FeTa(P2O7)2 (P1)
functional: ML-r2SCAN+U and HSE06
highest transverse thin-film piezoelectric coefficient e31,f: 0.147 C m⁻²

monoclinic La₃ErSc₄O₁₂ (Pm, monoclinic)
functional: ML-r2SCAN
highest transverse thin-film piezoelectric coefficient e31,f: 0.312 C m⁻²

monoclinic CdTiSiO₅ (Cc, monoclinic)
functional: ML-r2SCAN
highest transverse thin-film piezoelectric coefficient e31,f: 2.28 C m⁻²

cubic Tl₃VSe₄ (I-43m, cubic)
functional: ML-r2SCAN+rVV10 and r2SCAN
highest transverse thin-film piezoelectric coefficient e31,f: 1.09 C m⁻²

Ag3SeI (R3)
functional: ML-r2SCAN
highest transverse thin-film piezoelectric coefficient e31,f: 0.293 C m⁻²

Zn2SnSiAs4 (I-4)
functional: ML-r2SCAN
highest transverse thin-film piezoelectric coefficient e31,f: 0.115 C m⁻²

orthorhombic BaBAlO₄ (P2₁2₁2₁, orthorhombic)
functional: ML-r2SCAN
highest transverse thin-film piezoelectric coefficient e31,f: 0.261 C m⁻²

triclinic Si₉PdPb₂C₁₂ (P1, triclinic)
functional: ML-r2SCAN
highest transverse thin-film piezoelectric coefficient e31,f: 0.57 C m⁻²